Estimates, from a fitted model

# ML-estimated low-frequency dielectric constant; ML-estimated melting temperature [K]; ML-estimated thermal conductivity [W/(m K)]; ML-estimated enthalpy of formation ΔH_f [eV/atom]
Ca5Ta1.6Sb2.4O15 is 20.9 2100 1.92 -2.86
S2Br is 5.6 350 1.96 -0.11
GaZnS2 is 9.0 1400 7.5 -1.04
Ba2ZrSe5 is 21.5 1600 0.79 -1.84
NaCd1.22Sn0.78O4 is 10.9 1300 3.01 -1.59
BaSnGeO5 is 12.2 1800 2.80 -2.39
FeC2Br8Cl2 is 4.41 370 0.95 -0.33
CsO2Sc is 14.9 1800 2.36 -2.98